Estimates, from a fitted model

For each compound: ML-estimated highest optical phonon frequency [meV]; ML-estimated formation enthalpy [eV/atom]; ML-estimated Debye temperature [K]; ML-estimated volume per atom [Å³]
dysprosium sesquiselenide (Dy2Se3) = 26.0 -2.10 230 25.4
Cs3NbS4 = 55.3 -1.45 140 35.9
Ni7Mo6 = 35.5 -0.08 460 12.95
As3Fe9La3O19P4 = 114 -2.14 400 13.45
DyTeH = 94.0 -1.26 280 19.70
Be2Ge2SbP3 = 73.6 -0.23 450 19.03
Cd0.03Zn0.97Se = 27.1 -0.85 270 22.9
Ba2Nd0.03Mn0.97MoO6 = 97.3 -2.69 400 13.74